| crystal | space group | case | method | remark | result |
|---|---|---|---|---|---|
| MgS/MgS0.625Se0.375 heterojunction, pseudomorphic on In0.6875Ga0.3125P(001) | - | - | ML-HSE06+SOC | this method failed a lab check | CBO (MgS0.625Se0.375 − MgS) -0.1 eV |
| amorphous In3Sb21Se76 | - | - | ML-r²SCAN+rVV10 | a learned potential made the glass | Young modulus 18 GPa |
| amorphous Si66Al34 oxynitride with 35% N | - | - | ML-DFT (r2SCAN) | a learned potential made the glass | predicted gap with tail states 3.7 eV |
| ScCuS2 | P3m1 | F_S defect | ML-r²SCAN with HSE06 band edges | further charges may be stable | (0/+) CTL above the VBM 1.9 eV |
| amorphous Ti0.52Hf0.3Y0.18O1.91 | - | - | ML-r²SCAN+rVV10 | a learned potential made the glass | Young modulus 130 GPa |
| SrP2 | P21/c | S_P defect | ML-hybrid DFT (HSE06) | further charges may be stable | (0/+) CTL above the VBM 0.7 eV |
| Y7Cd2Sn7B4Rh18 | P4/mmm | - | ML-DFT (r2SCAN) | - | shear modulus G 67 GPa |
| VCaHSiO4 | C2/c | - | ML-r²SCAN+U | - | E_form -2.7 eV/atom |